Estimates, from a fitted model

Columns: ML-estimated volume per atom [Å³ per atom]; ML-estimated volume modulus [GPa]; ML-estimated Debye temperature [kelvin]; ML-estimated formation enthalpy [eV/at.]; ML-estimated total thermal conductivity [W/mK]
Ti2SiH12O4F6: 9.5 19.3 340 -1.63 1.6
CoVO₄: 11.3 85 520 -1.88 5.8
C₇Br₅N: 20 10.5 150 0.27 2.2
Ba₅Co₂B₄O₁₂F₂: 13.5 84 380 -2.92 2.3
P3̄1c IrZnTeO₆: 11.3 146 370 -1.19 4.9
CuH₈C₆Y₄Br₂: 13.3 33.7 300 -0.65 3.3
KCu₁.₉₂Na₀.₀₈Se₂: 22 37.6 200 -0.63 3.4
CaH₈SO₈: 9.6 31.3 380 -1.49 1.1